Machine-learning estimates, not calculations

Formula & Method & Remark & W$_{sep}$ [J/m^2] \\
\hline
hexagonal Ti$_{2}$GaC(0001)/tetragonal NbTe$_{4}$(111) interface & estimated r2SCAN+rVV10 & - & 3.05 \\
cubic YSb(100)/cubic MgO(100) interface & estimated r2SCAN+rVV10 & this method failed a lab check: work of separation & 0.57 \\